Machine-learning estimates for known or invented materials (not simulated directly):

monolayer GaTe on WSi2(110) by ML-r²SCAN+rVV10 => unrelaxed work of separation 0.87 J/m²
1L-α-In2Se3 (tetrahedral In down)/NiSi2 (111) interface by ML-r²SCAN+rVV10 => unrelaxed work of separation 0.29 J/m²
1L-h-BN/RuO2 (110) interface by ML-r²SCAN+rVV10 => unrelaxed work of separation 0.42 J/m²
1L-MoSSe (S side down)/Sc (10-10) interface by ML-r²SCAN+rVV10 => unrelaxed work of separation 4.03 J/m²